| crystal | space group | case | functional | remark | result |
|---|---|---|---|---|---|
| V2O5 | C2/m, monoclinic | Mg dopant on a vanadium site (Mg(V)) | an ML model of the study of a defect (r²SCAN+rVV10, against HSE06's band edges) | further charges may be stable | defect's formation energy in mid-gap, under the growth that favours it 3.99 eV |
| body-centered cubic Pd | - | S at infinite dilution | ML-r2SCAN | - | heat of solution from its element 0.21 eV |